ML estimates.

ML-r²SCAN gives a neutral C vacancy in Al2Si7C7N2 in P3m1 (C-rich) a ΔEf of 3.4 eV.
ML-r²SCAN predicts that Al8 Ca1 Sc3 in P3m1 has a formation energy per atom of -0.5 eV per atom.
ML-r2SCAN+rVV10 with HSE06 band edges gives tetragonal GeO2 (100) covered by V (100) (remark: this method failed a lab check) an Ec − EF at the interface of -0.1 eV.
ML-r2SCAN+rVV10 gives CsK4Br5 in Immm an estimated bandgap of 4.9 eV.